Machine-learning estimates, not calculations

With surrogate r²SCAN+rVV10, we obtain for a TiAlN2(001) (P4/mmm) [rock salt (100)]/NbIr(101) (P4/mmm) stack a W_sep of 3.67 J m-2.
With surrogate r²SCAN+rVV10, we obtain for a Cu15Si4(110) (I-43d)/SmRh(110) (Pm-3m) stack a W_sep of 2.88 J m-2.
Calculations on Ir(001) on Si3N4(10−10) (β-silicon nitride structure) with surrogate r²SCAN+rVV10 (remark: this method failed its lab check) yield a W_sep of 2.94 J m-2.
Calculations on a MgAu(100) (Pm-3m)/Sr3GeO(010) (Pnma) stack with surrogate r²SCAN+rVV10 (remark: this method failed a lab check: work of separation) yield a W_sep of 1.21 J m-2.